Surrogate-model predictions

When R-3c PrAlO3(01-12) on I-42d CuBSe2(101) is calculated with ML-estimated r2SCAN+rVV10, the interface separation energy is 1.28 J m⁻².
When F-43m BN(111)B on R-3c Cr2O3(0001) is calculated with ML-estimated r2SCAN+rVV10, the interface separation energy is 4.72 J m⁻².